# Output of a DFT surrogate for possibly hypothetical materials (not calculations)

Within ML-DFT-r2SCAN, amorphous SiO2/HfO2 with an oxide layer of 75% W and 25% Pa (remark: a learned potential made the glass; this method failed a lab check; the HfO2 is largely crystalline) is found to have a threshold voltage shift of -0.224 V. Within ML-DFT-r2SCAN, amorphous Al2O3 with a Co3Ga metal gate, interfacial oxygen 4.5 nm⁻² (remark: a learned potential made the glass) is found to have an unrelaxed work of separation of 2.04 J/m².